formula; space group; case; method; remark; result
DyBi₂O₄Cl; #123; palladium-on-bismuth substitution; ML-r2SCAN with HSE06 band edges; "further charges may be stable; 4f levels left out"; (0/-) CTL above the VBM 1.47 eV
(10-14)-oriented CaGeN₂ surface; #166; -; ML-r2SCAN; -; ionization potential (IP) 3.70 eV
CrNb2Te6; Imm2; -; ML-r2SCAN; -; bulk resistivity at room temperature 158 μΩ-cm
non-crystalline Ge₀.₄Se₀.₂₄Sb₀.₂₃Zr₀.₁₃; -; -; ML-r2SCAN with HSE06's shift; "a learned potential made the glass; this method failed a lab check"; estimated optical gap E_opt from Tauc extrapolation 0.65 eV
Ba₃Mg₂In₅Cu₅B₂As; #5; -; ML-r2SCAN; -; estimated E_gap 0.00 eV
Be₂TeS; #122; -; an ML model of an optimally tuned hybrid with spin-orbit coupling; -; estimated E_gap 3.39 eV
Mg5Sn2SbRh16; Fmm2; -; ML-r2SCAN; -; estimated E_gap 0.00 eV
tetragonal FeGa₃(001)/monoclinic Ba₃P₁₄(010) heterostructure, coincidence cell 3; -; -; ML-r2SCAN+rVV10 with HSE06 band edges; -; VBO (FeGa₃ − Ba₃P₁₄) 1.15 eV
Ca₃Pt₂O₇; #36; temp. 300 K; ML-r2SCAN; -; phonon thermal conductivity of the isotopically pure crystal 8.0 W/mK
non-crystalline hafnium aluminum oxynitride (Al/(Hf+Al) = 0.27, N/(N+O) = 0.54); -; -; ML-r2SCAN; a learned potential made the glass; DC dielectric constant 21.3
(103)-oriented Mg₇AgCa₂ surface; #139; -; ML-r2SCAN; -; work function φ 3.32 eV
half-Heusler LiZnP(110)/tetragonal Bi₂OS₂(001) heterostructure, coincidence cell 2; -; -; ML-r2SCAN+rVV10 with HSE06 band edges; -; VBO (LiZnP − Bi₂OS₂) 0.91 eV
ZrCaPtGa; Amm2; -; ML-r2SCAN; -; Drude plasma frequency 3.35 eV
nickel; #225; isolated Zr solute atom; ML-r2SCAN; -; solution energy E_sol (elemental solute reference) -0.62 eV
cubic GaSb(110) covered by hexagonal PtSb(10-10); -; -; ML-r2SCAN+rVV10 with HSE06 band edges; this method failed a lab check; Φ_Bn 0.60 eV
orthorhombic CaSO₄(001) covered by β′-TaRu(101); -; -; ML-r2SCAN+rVV10 with HSE06 band edges; this method failed a lab check; Φ_Bn 3.09 eV